Neural-network predictions (not calculations).

* amorphous Si26.1Y8.5Ba2.2O55.7N7.6: ML-r²SCAN+rVV10 (remark: a learned potential made the glass) density 3.37 g/cm³
* GaP(110) [F-43m]/BeSe(110) [F-43m] stack: ML-r²SCAN+rVV10 with HSE06 band edges valence offset (film less substrate) 0.66 eV
* amorphous HfO2 with a crystalline Ni3Nb overlayer: ML-r2SCAN meta-GGA (remark: a learned potential made the glass) unrelaxed work of separation 2.90 J/m²
* CdBeSiS4 [I-4, no. 82]: ML-HSE06 hybrid DFT predicted band gap 4.07 eV
* amorphous Hf70B24Ni6 oxide: ML-r²SCAN with HSE06's shift (remark: a learned potential made the glass; this method failed a lab check) predicted Tauc gap 5.20 eV
* Mn2SiP3O11 [P-1]: ML-r2SCAN meta-GGA electronic permittivity by r2SCAN 2.73
* amorphous Al2O3 with a crystalline Ti3Mo overlayer, with 4.5 interfacial O atoms per nm²: ML-r2SCAN meta-GGA (remark: a learned potential made the glass; this method failed a lab check) effective work function 3.77 eV
* Mo(110)/SrO(110) interface: ML-r²SCAN+rVV10 with HSE06 band edges electron barrier 0.91 eV
* amorphous Si22.1Ti14.1O46.6N17.2: an ML model of a learned potential density 3.08 g/cm³
* Dy on ZnO(000-1): ML-r2SCAN meta-GGA interface energy -7.10 J/m²
* film of TiRe on SiGe(110): ML-r²SCAN with HSE06 band edges (remark: this method failed a lab check) electron barrier 0.55 eV
* amorphous Te/Al-doped In2O3 (5 cation % Te and 4 cation % Al): ML-r2SCAN meta-GGA (remark: a learned potential made the glass) static dielectric constant 16.1